# Neural-network predictions for materials that may not exist (not first-principles results)

orthorhombic SrVFeF$_{7}$ (Pnma, No. 62) by ML-r2SCAN+U and HSE06 => electronic part of the relative permittivity (ε$_{el}$) 2.4